## Co$_{6}$Fe$_{10}$In$_{2}$Ti$_{7}$ [P$\bar{6}$m2, #187]
ML-r²SCAN results
electronic density of states at the Fermi level N(E$_{F}$): 0.7 per eV per atom

## EuO$_{2}$Rb [R$\bar{3}$m, #166]
ML-HSE06 results
estimated band-gap energy (incl. SOC): 3.2 eV

## H$_{10}$Mn$_{2}$Mo$_{3}$O$_{10}$ [C2/c, #15]
ML-r²SCAN+U+rVV10 and HSE06 results
strongest infrared line wavenumber: 2849 cm^-1

## Hf5Ni2Cu5 [C2/m]
ML-r²SCAN results
reflectivity at 450 nm: 48 %

## non-crystalline TeO$_{2}$-SiO$_{2}$-ZrO$_{2}$ (molar ratio 56:30:14)
ML-r²SCAN with HSE06's shift results
remark: a learned potential made the glass; this method failed a lab check
optical constant n at 633 nm: 1.96

## CuPZr [P6$_{3}$/mmc, #194]
ML-r²SCAN results
elastic constant C$_{13}$: 103 GPa

## AlGe$_{6}$Sr$_{2}$ [P4$_{2}$/mnm, #136]
ML-r²SCAN results
imaginary part of the interband dielectric function at 2 eV: 20

## ZrRu(100) with a Nb$_{3}$Pt(100) overlayer, fit 2
ML-r²SCAN+rVV10 results
V$_{CPD}$: 0.1 eV

## F$_{6}$VYZn [P3, #143]
ML-r²SCAN+U results
Poisson's ratio (μ): 0.34

## As$_{4}$CdIn$_{4}$Se [R3m, #160], (11$\bar{2}$0) surface
ML-r²SCAN+rVV10 results
mean in-plane tensile surface stress: 0.5 N/m

## strontium hydride (SrH$_{2}$) [Pnma, #62]
ML-r²SCAN results
optical index n: 1.9

## CaAgP [P63/mmc]
ML-r²SCAN and r²SCAN+rVV10 results
vibrational part of the static dielectric constant: 15

## Sc6Ni [Cmcm]
ML-r²SCAN results
magnetization: 0.11 T

## Fe3GaTe6 [R3]
ML-HSE06 results
atomic volume: 26 A^3/atom

## FeTh [P2$_{1}$/m, #11]
ML-r²SCAN results
minimum unscreened plasma frequency: 2.5 eV

## Ca$_{3}$P$_{3}$Pt$_{2}$ [Cmcm, #63]
ML-r²SCAN results
solar absorptance α$_{s}$ (opaque): 60 %